formula  method  remark  result
amorphous Al51Ti38Sc11 oxide  ML-HSE06  a learned potential made the glass  predicted electronic band gap taking tail states into account 4.33 eV
amorphous As16Sb5Se79  ML-HSE06  a learned potential made the glass  predicted E_g (without band tails) 1.99 eV
(La₂O₃)₀.₄₇₉(Al₂O₃)₀.₂₃₁(SiO₂)₀.₂₉₁ glass  ML-r2SCAN  a learned potential made the glass  predicted electronic band gap taking tail states into account 4.24 eV
Si₀.₈Al₀.₂O₁.₀₉₃N₀.₅₃₈ glass  ML-HSE06  a learned potential made the glass  predicted electronic band gap taking tail states into account 4.77 eV